{"compound": "Li3P7", "space_group": "P2_12_12_1, no. 19", "system": "Ge replacing P (GeP)", "method": "ML-r²SCAN with HSE06 band edges", "remark": "further charges may be stable", "acceptor ionization energy (0/-1) [eV]": 0.48}
{"compound": "CuGaO2", "space_group": "R-3m, no. 166", "system": "H interstitial defect (H(i))", "method": "ML-DFT-HSE06", "remark": "further charges may be stable", "acceptor ionization energy (0/-1) [eV]": 2.13}
{"compound": "RuTe2", "space_group": "Pnnm, no. 58", "system": "F replacing Te (FTe)", "method": "ML-DD-RSH-CAM", "remark": "further charges may be stable", "acceptor ionization energy (0/-1) [eV]": 0.35}
{"compound": "BaN6", "space_group": "P2_1/m, no. 11", "system": "H interstitial defect (H(i))", "method": "ML-r²SCAN with HSE06 band edges", "remark": "further charges may be stable", "acceptor ionization energy (0/-1) [eV]": 3.02}
{"compound": "BeCa2P2", "space_group": "Cmc2_1, no. 36", "system": "Li replacing Ca (LiCa)", "method": "ML-r²SCAN+rVV10 with HSE06 band edges", "remark": "further charges may be stable", "acceptor ionization energy (0/-1) [eV]": 0.05}
{"compound": "Ca2GeMg2Si", "space_group": "P4mm, no. 99", "system": "Li replacing Ca (LiCa)", "method": "ML-DFT-HSE06", "remark": "further charges may be stable", "acceptor ionization energy (0/-1) [eV]": 0.00}
{"compound": "As4Ga4HgTe", "space_group": "R3m, no. 160", "system": "O replacing As (OAs)", "method": "ML-DFT-HSE06", "remark": "further charges may be stable", "acceptor ionization energy (0/-1) [eV]": 0.47}
{"compound": "Cu3NbS4", "space_group": "P-43m, no. 215", "system": "In replacing Nb (InNb)", "method": "ML-r²SCAN with HSE06 band edges", "remark": "further charges may be stable", "acceptor ionization energy (0/-1) [eV]": 0.95}
{"compound": "AsCdSbSn", "space_group": "Cc, no. 9", "system": "Al replacing Sn (AlSn)", "method": "ML-r²SCAN+rVV10 with HSE06 band edges", "remark": "further charges may be stable", "acceptor ionization energy (0/-1) [eV]": 0.01}
{"compound": "FScSe", "space_group": "P2_1/m, no. 11", "system": "interstitial Sc (Sc(i))", "method": "ML-DD-RSH-CAM", "remark": "further charges may be stable", "acceptor ionization energy (0/-1) [eV]": 3.04}
{"compound": "ErO4P", "space_group": "I4_1/amd, no. 141", "system": "interstitial O (O(i))", "method": "ML-DFT-HSE06", "remark": "further charges may be stable; 4f levels left out", "acceptor ionization energy (0/-1) [eV]": 3.85}
{"compound": "AgO3V", "space_group": "Cm, no. 8", "system": "Fe replacing vanadium (Fe(V))", "method": "ML-DFT-HSE06", "remark": "further charges may be stable", "acceptor ionization energy (0/-1) [eV]": 0.81}